Task: estimate the ML-r2SCAN result for monoclinic Hf₃Pd₇Ge₄ (space group C2/m, no. 12).
Answer: solar energy absorption of an opaque layer 44.9 %

Q: What does ML-r2SCAN give for monoclinic Pd₄CaBi (space group C2/m, no. 12)?
A: The solar energy absorption of an opaque layer is 37.8 %.

Q: What does ML-r2SCAN give for tetragonal MgGa₆Al (space group P4/mmm, no. 123)?
A: The solar energy absorption of an opaque layer is 10.2 %.

Q: What does ML-r2SCAN give for tetragonal LaIr₄Ge₂ (space group P4₂/mnm, no. 136)?
A: The solar energy absorption of an opaque layer is 46.1 %.

Q: What does ML-r2SCAN give for Ta4Y5In (space group Pmmm)?
A: The solar energy absorption of an opaque layer is 42.2 %.

Q: What does ML-r2SCAN give for tetragonal Sc₃Rh₂Bi (space group P4/mmm, no. 123)?
A: The solar energy absorption of an opaque layer is 41.7 %.

Q: What does ML-r2SCAN give for monoclinic HfNi₃Al₉ (space group C2/m, no. 12)?
A: The solar energy absorption of an opaque layer is 38.6 %.

Q: What does ML-r2SCAN give for tetragonal Y₅Pd₂Bi (space group I4/mcm, no. 140)?
A: The solar energy absorption of an opaque layer is 46.3 %.

Task: estimate the ML-r2SCAN result for tetragonal Ir₂ZnGe (space group P4/mmm, no. 123).
Answer: solar energy absorption of an opaque layer 42.9 %

Task: estimate the ML-r2SCAN result for tetragonal CaCo₂Ge₂ (space group I4/mmm, no. 139).
Answer: solar energy absorption of an opaque layer 50.0 %

Task: estimate the ML-r2SCAN result for monoclinic Cu₂Ni₂Pd (space group C2/m, no. 12).
Answer: solar energy absorption of an opaque layer 30.0 %

Task: estimate the ML-r2SCAN result for Ca3Ge4Zn4 (space group C2/m).
Answer: solar energy absorption of an opaque layer 50.3 %